{"formula": "Sb4SnTiZr10", "sg": "I422, No. 97", "xc": "ML-r2SCAN meta-GGA", "ε1 at 633 nm": -1}
{"formula": "Cu11Sr3", "sg": "Immm, No. 71", "xc": "ML-r2SCAN meta-GGA", "ε1 at 633 nm": -8}
{"formula": "Ag5Ba6Pd", "sg": "Cmmm, No. 65", "xc": "ML-r2SCAN meta-GGA", "ε1 at 633 nm": 6}
{"formula": "Ca2Ga2Sn", "sg": "C2/m, No. 12", "xc": "ML-r2SCAN meta-GGA", "ε1 at 633 nm": 6}
{"formula": "B6IrY2", "sg": "Pbam, No. 55", "xc": "ML-r2SCAN meta-GGA", "ε1 at 633 nm": 11}
{"formula": "ThZr3BC4", "sg": "P-3m1", "xc": "ML-r2SCAN meta-GGA", "ε1 at 633 nm": 5}
{"formula": "Sr2HfZrAs4", "sg": "P2/m", "xc": "ML-r2SCAN meta-GGA", "ε1 at 633 nm": 3}
{"formula": "BiCu3Mg4", "sg": "R-3m, No. 166", "xc": "ML-r2SCAN meta-GGA", "ε1 at 633 nm": -15}
{"formula": "MnZr2", "sg": "C2/m, No. 12", "xc": "ML-r2SCAN meta-GGA", "ε1 at 633 nm": -3}
{"formula": "PmV6Sn4Ge2", "sg": "P-3m1", "xc": "ML-r2SCAN meta-GGA", "ε1 at 633 nm": 5}
{"formula": "Cu2Ga3Sr", "sg": "Cmcm, No. 63", "xc": "ML-r2SCAN meta-GGA", "ε1 at 633 nm": 0}
{"formula": "PtNbGe", "sg": "P-62m", "xc": "ML-r2SCAN meta-GGA", "ε1 at 633 nm": 9}
{"formula": "Ag12Al3Mg", "sg": "P4/mmm, No. 123", "xc": "ML-r2SCAN meta-GGA", "ε1 at 633 nm": -14}
{"formula": "Cr2IrPt", "sg": "I4/mmm, No. 139", "xc": "ML-r2SCAN meta-GGA", "ε1 at 633 nm": 6}
{"formula": "Ca21Ta2Rh6Au4", "sg": "Cc", "xc": "ML-r2SCAN meta-GGA", "ε1 at 633 nm": -5}
{"formula": "PdRu3Zr2", "sg": "P4/mmm, No. 123", "xc": "ML-r2SCAN meta-GGA", "ε1 at 633 nm": 5}
{"formula": "Au3La2MgSn4", "sg": "P-4m2, No. 115", "xc": "ML-r2SCAN meta-GGA", "ε1 at 633 nm": 2}
{"formula": "AlLa2", "sg": "P63mc, No. 186", "xc": "ML-r2SCAN+rVV10", "ε1 at 633 nm": -7}
{"formula": "ZrAu3Cu2", "sg": "Immm", "xc": "ML-r2SCAN meta-GGA", "ε1 at 633 nm": -1}
{"formula": "GaIrPt2Sc4", "sg": "R-3m, No. 166", "xc": "ML-r2SCAN meta-GGA", "ε1 at 633 nm": -4}
{"formula": "Sr9LaAl8Pd12Pt2Se4", "sg": "P1", "xc": "ML-r2SCAN meta-GGA", "ε1 at 633 nm": -3}
{"formula": "ordered BaIn0.5Ga1.5Sn2", "sg": "P-4m2, No. 115", "xc": "ML-r2SCAN meta-GGA", "ε1 at 633 nm": 1}
{"formula": "Mg3Pt2Si4", "sg": "P-3m1, No. 164", "xc": "ML-r2SCAN meta-GGA", "ε1 at 633 nm": -1}
{"formula": "Ba9Zn6In4Cu4Au", "sg": "Fmmm", "xc": "ML-r2SCAN meta-GGA", "ε1 at 633 nm": -7}
{"formula": "Au6La2MgY", "sg": "R3, No. 146", "xc": "ML-r2SCAN meta-GGA", "ε1 at 633 nm": -7}
{"formula": "Hf4Ga5Ag5", "sg": "C2/m", "xc": "ML-r2SCAN meta-GGA", "ε1 at 633 nm": 1}
{"formula": "Au2BaGeMg", "sg": "P4/nmm, No. 129", "xc": "ML-r2SCAN meta-GGA", "ε1 at 633 nm": -2}
{"formula": "B2CoRh2Si4Zr", "sg": "I4/mmm, No. 139", "xc": "ML-r2SCAN meta-GGA", "ε1 at 633 nm": 8}
{"formula": "Cu2La7", "sg": "P-3m1, No. 164", "xc": "ML-r2SCAN meta-GGA", "ε1 at 633 nm": -12}
{"formula": "Co2Ge4Ir3P6V9", "sg": "P1, No. 1", "xc": "ML-r2SCAN meta-GGA", "ε1 at 633 nm": 7}
{"formula": "Al4Au3Ca2Sn", "sg": "P-4m2, No. 115", "xc": "ML-r2SCAN meta-GGA", "ε1 at 633 nm": -3}
{"formula": "MnTeF2", "sg": "R-3m", "xc": "ML-r2SCAN+U+rVV10", "ε1 at 633 nm": -4}